Q: What does ML-r2SCAN+rVV10 give for CuZn(110) on top of Nb2O5(110) (B-type pentoxide type) (remark: this method failed a lab check)?
A: The work of separation is 0.83 J/m².

Q: What does ML-r2SCAN+rVV10 give for Sn(100) on Y2O3(110) (bixbyite structure) (remark: this method failed a lab check)?
A: The work of separation is 0.84 J/m².

Q: What does ML-r2SCAN+rVV10 give for Re(0001) on top of Mo2B(101) (CuAl2 type) (remark: this method failed a lab check)?
A: The work of separation is 5.25 J/m².

Task: estimate the ML-r2SCAN+rVV10 result for Fe(110) on top of ZnF2(100) (rutile type) (remark: this method failed a lab check).
Answer: work of separation 1.27 J/m²